{"formula": "Sc2NbCrC3", "sg": "No. 12", "xc": "ML-PBEsol", "bulk modulus [GPa]": 172}
{"formula": "Cu2MgPtO4", "sg": "No. 65", "xc": "ML-r2SCAN+U", "bulk modulus [GPa]": 160}
{"formula": "Sc2NiGe", "sg": "No. 38", "xc": "ML-r2SCAN", "bulk modulus [GPa]": 100}
{"formula": "Sc3Au4Ga2", "sg": "C2/m", "xc": "ML-r2SCAN", "bulk modulus [GPa]": 112}
{"formula": "CrNi12Si3", "sg": "P4/mmm", "xc": "ML-r2SCAN", "bulk modulus [GPa]": 229}
{"formula": "Sc2SiNi2Au2S5", "sg": "No. 121", "xc": "ML-r2SCAN", "bulk modulus [GPa]": 89}
{"formula": "Gd(TeLa4)F·H2La", "sg": "No. 14", "xc": "ML-r2SCAN", "bulk modulus [GPa]": 45.2}
{"formula": "CaAu3In", "sg": "No. 8", "xc": "ML-r2SCAN", "bulk modulus [GPa]": 80}
{"formula": "Sr7La7Zn8TcAg9", "sg": "No. 216", "xc": "ML-r2SCAN", "bulk modulus [GPa]": 43.3}
{"formula": "TaMo2B2", "sg": "No. 127", "xc": "ML-r2SCAN", "bulk modulus [GPa]": 307}
{"formula": "Ba2Sc3Al3Ga6Ge8", "sg": "P-42m", "xc": "ML-r2SCAN", "bulk modulus [GPa]": 65}
{"formula": "Li22NiTe12", "sg": "No. 115", "xc": "ML-r2SCAN", "bulk modulus [GPa]": 27.1}
{"formula": "Hg3MgSe4", "sg": "I-42m", "xc": "ML-r2SCAN+rVV10", "bulk modulus [GPa]": 53}
{"formula": "Y3Sc5Si2Sn5Rh4", "sg": "No. 156", "xc": "ML-r2SCAN", "bulk modulus [GPa]": 101}
{"formula": "Cu2SnTaTe5", "sg": "No. 81", "xc": "ML-r2SCAN+D4", "bulk modulus [GPa]": 24.9}
{"formula": "YCu3Ge2", "sg": "No. 63", "xc": "ML-r2SCAN", "bulk modulus [GPa]": 113}
{"formula": "Au2GeP2", "sg": "P3m1", "xc": "ML-r2SCAN", "bulk modulus [GPa]": 88}
{"formula": "La2Rh3IrMg4", "sg": "P4/mmm", "xc": "ML-r2SCAN", "bulk modulus [GPa]": 88}
{"formula": "ordered HoSe0.5S0.5", "sg": "No. 166", "xc": "ML-r2SCAN", "bulk modulus [GPa]": 94}
{"formula": "MnRhCuGa", "sg": "I-4m2", "xc": "ML-r2SCAN", "bulk modulus [GPa]": 161}
{"formula": "VO(PO4)", "sg": "P-42m", "xc": "ML-r2SCAN+U", "bulk modulus [GPa]": 50.6}
{"formula": "VPd3", "sg": "Cmcm", "xc": "ML-r2SCAN", "bulk modulus [GPa]": 183}
{"formula": "TiC (titanium carbide)", "sg": "No. 194", "xc": "ML-r2SCAN+rVV10", "bulk modulus [GPa]": 256}
{"formula": "Rb4OI2", "sg": "No. 139", "xc": "ML-r2SCAN+rVV10", "bulk modulus [GPa]": 14.6}
{"formula": "Ta21Ti26W3C15", "sg": "I41/amd", "xc": "ML-r2SCAN", "bulk modulus [GPa]": 208}
{"formula": "ZnMnGeO4", "sg": "No. 95", "xc": "ML-r2SCAN+U", "bulk modulus [GPa]": 173}
{"formula": "Mn2CrSbO6", "sg": "No. 4", "xc": "ML-r2SCAN+U", "bulk modulus [GPa]": 176}
{"formula": "Ti2GeTc3O12", "sg": "No. 2", "xc": "ML-r2SCAN+U", "bulk modulus [GPa]": 242}
{"formula": "Cs2K4Si2GeS9", "sg": "No. 36", "xc": "ML-r2SCAN", "bulk modulus [GPa]": 19.5}
{"formula": "Ru2NiAs4", "sg": "Fd-3m", "xc": "ML-r2SCAN", "bulk modulus [GPa]": 158}
{"formula": "GeSe3", "sg": "P21/m", "xc": "ML-r2SCAN+rVV10", "bulk modulus [GPa]": 24.2}
{"formula": "TeH4C6SeN6", "sg": "No. 2", "xc": "ML-r2SCAN", "bulk modulus [GPa]": 9.8}